1. ZnCdGa4Te4S4 (P-421m): ML-r2SCAN estimated derivative of the band gap with respect to ln V -2.23 eV
2. C2O2Cl4 (#14): ML-r2SCAN estimated hydrostatic deformation potential of the lowest direct gap (dE/d ln V) 0.60 eV
3. Cs2CuCdCl6 (I4/mmm): ML-r2SCAN+rVV10 shifted to the HSE06 gap refractive index for 589 nm light polarised normal to the c axis 2.05
4. AlSb (#186), O-for-Sb substitution (O_Sb): ML-r2SCAN+rVV10 with HSE06 band edges (remark: further charges may be stable) Ec − ε(+1/0) 1.15 eV
5. Zr8RbCsSiB (#166): ML-r2SCAN −Re(ε)/Im(ε) at a wavelength of 633 nm 0.07
6. Al2Nb2Sr (#129): ML-r2SCAN imaginary dielectric function ε2 (interband only) at 3 eV 14.2
7. Pd2Te3 (#166): ML-r2SCAN+rVV10 rms band velocity at the Fermi level 6.90 ×10⁵ m/s
8. Sr2Pd6P (C2/m): ML-r2SCAN rms band velocity at the Fermi level 4.39 ×10⁵ m/s